Estimates, from a fitted model

# ML-estimated bandgap [eV]
CsSc₀.₇In₀.₃Se₂O₆, 4.8
ZnSc2O4, 5.1
Ba(LaSe₂)₂ (I4̄2d), 2.2
Y₀.₉₅Sb₀.₀₅O₀.₇H₁.₆ (Fm3̄m), 1.9
HfS1.9Zr0.1, 1.4
CsCu2BiS3, 1.3
Al0.97Fe0.03H3O3, 4.8
RbEuAsS2.82Se0.18, 1.7
Ta₀.₈Nb₀.₂CuS₃, 1.1
Rb₀.₈K₀.₂Er₂AsS₇, 2.4
MnS2O5, 4.1
Cs₀.₉₅Rb₀.₀₅K₂AuO₂, 2.2
Na2O0.98S0.02, 3.2
ErFeS3, 0.79
Ag₀.₉₅Na₀.₀₅F₂, 1.9
Co₂Cu₃O₆, 1.2
CsSnCl₂.₈F₀.₂, 2.9
LiCa₀.₄Cu₀.₆AlF₆, 4.6
In₀.₈Al₁.₂MoPb₆O₁₂, 3.0
MnSb₂Se₃.₂Ba₀.₈, 1.0
Mn0.57Be0.43O, 4.4
EuZnV0.1P0.9O, 1.0
Ni₀.₆₂₉₈Cd₀.₀₄₀₂S₂, 1.1
K₄Mg₉Sb₉ (C2/m), 0.9
Zn₀.₀₁Ni₀.₉₉V₂S₄, 0.21
AlInAg₂Se₄ (I4̄), 1.9
Zn₀.₄₇Hg₀.₅₃Te, 0.63
MgNa₂SiS₄ (I4̄), 4.3
Ba₂Cd₀.₉₄Hg₀.₀₆Te₃, 2.0
Na₂Mn₀.₀₄Cd₀.₉₆H₄S₂O₁₀, 5.4
Li₀.₈₅Na₀.₁₅TiPO₅, 3.6
Sr2.98Sm0.02Fe2O6, 2.4